Machine-learning estimates, not calculations

Y3Ge5(010) deposited on Hf3Si2(100) by ML-estimated r²SCAN+rVV10 → work of separation 2.57 J m⁻²
lutetium niobate (010) deposited on Ba2OTe(001) by ML-estimated r²SCAN+rVV10 → work of separation 0.69 J m⁻²
copper indium sulfide (101) deposited on tellurium dioxide (110) by ML-estimated r²SCAN+rVV10 → work of separation 0.72 J m⁻²
Gd2BiO2(101) deposited on Sr3SiO(100) by ML-estimated r²SCAN+rVV10 (remark: this method failed a lab check: work of separation) → work of separation 1.37 J m⁻²
Pnnm CaCl2(110) on P63/mmc SrAgP(10-10) by ML-estimated r²SCAN+rVV10 → work of separation 0.5 J m⁻²
tantalum nitride (10-10) (P-6m2) deposited on iron(II) fluoride (001) by ML-estimated r²SCAN+rVV10 (remark: this method failed a lab check: work of separation) → work of separation 1.19 J m⁻²
divanadium carbide (111) deposited on LaZn5(11-21) by ML-estimated r²SCAN+rVV10 → work of separation 3 J m⁻²
Sr2Nb5O9(001) deposited on vanadium diboride (10-12) by ML-estimated r²SCAN+rVV10 → work of separation 2.88 J m⁻²
NbIr(100) deposited on yttrium oxyfluoride (0001) by ML-estimated r²SCAN+rVV10 (remark: this method failed a lab check: work of separation) → work of separation 0.86 J m⁻²
terbium monotelluride (100) deposited on copper diselenide (101) by ML-estimated r²SCAN+rVV10 → work of separation 1.32 J m⁻²
SrZn2P2(0001) deposited on bismuth oxysulfide (021) by ML-estimated r²SCAN+rVV10 → work of separation 0.72 J m⁻²
titanium nitride (100) deposited on SrIn2P2(0001) by ML-estimated r²SCAN+rVV10 (remark: this method failed a lab check: work of separation) → work of separation 1.17 J m⁻²